These calculated values have been blurred a little, so none is exact.

The entry for trigonal La2O3(0001) on top of Cu2MgSiSe4(010) records the approximate r²SCAN+rVV10 with HSE06 band edges conduction band offset of La2O3 with respect to Cu2MgSiSe4 as about 1.1 eV.
Using approximate r2SCAN, we find that the migration energy in the (0 0 1) plane for migration of the In_{Ta}–Vac_{Ta} pair in WC-type TaN is about 3.95 eV.
System: a pair made of a La substitutional on Hf and a Ga substitutional on Hf in ZrHfO4 (Pc, an ordered alloy) (remark: the host may rearrange around Ga_Hf–La_Hf(0)); functional: approximate r2SCAN; metastable (0/−) thermodynamic transition level above the valence band edge: about 0.80 eV.
For Sn in place of Al, Ga or In at the interface of In0.5Al0.5As on In0.5Ga0.5As(001) (1.44×10¹⁴ per cm²), approximate r2SCAN gives the segregation energy from bulk In0.5Al0.5As as about -0.04 eV.
The (4+/3+) thermodynamic transition level above the valence band edge obtained with approximate PBE0 for a pair made of a Si substitutional on In and a Mo substitutional on In in c-In2O3 is about 1.59 eV.
Within the approximate HSE06 approximation, the (0/−) thermodynamic transition level below the conduction band edge for a pair made of a F substitutional on O and an Al substitutional on Zr in ZrHfO4 (Pc, an ordered alloy) takes the value 0.05 eV.
Note that the approximate r2SCAN energy barrier for migration along [0 1 0] for Sb hopping between interstitial positions in β-Ga2O3 (charge state +3) is about 1.3 eV.
If you need the energy barrier for migration along [0 0 1] for Cu hopping between interstitial positions in rutile TiO2 (charge state +1), approximate HSE06 gives 0.4 eV.
We consider substitutional Ga on Si site 1 (2 Ge and 2 Si neighbors) in layer 4 of the a-Ti0.50(Si,Ge)0.50/Si0.5Ge0.5 interface (sample 17), for which the approximate r²SCAN (VASP, relaxed) dopant segregation energy referenced to the bulk is -0.09 eV.
With the approximate r²SCAN+rVV10 with HSE06 band edges functional, the φ_Bn for an Ir(001) coating on rhombohedral perovskite-type LaAlO3(10−10) works out to about 2.4 eV.
Density functional theory with approximate r2SCAN puts the E(Ge site, bulk Si0.5Ge0.5) − E(main interface site) for Se substituting for Ge or Si at the Si0.5Ge0.5/Si(110) heterointerface (1.19×10¹⁴ per cm²) (remark: the alloy is an ordered stand-in) at about 0.05 eV.
When a pair made of interstitial H and a vacant Al site in rhombohedral AlLaO3 (remark: the host may rearrange around v_Al–H_i(0)) is treated with approximate r2SCAN, the metastable (0/−) thermodynamic transition level above the valence band edge is 0.3 eV.
If you need the n-SBH change for Al for Si in plane 4 (site 1, with 2 Ge and 2 Si as neighbours) at a contact of amorphous Ti0.50(Si,Ge)0.50 on Si0.5Ge0.5, sample 14, approximate r²SCAN (VASP, unrelaxed, k points: 4) gives 0.70 eV.
The value we adopt for the approximate HSE06 metastable (0/−) thermodynamic transition level below the conduction band edge of a Ge substitutional on La in hexagonal La2O3 (P-3m1) is about 2.86 eV.
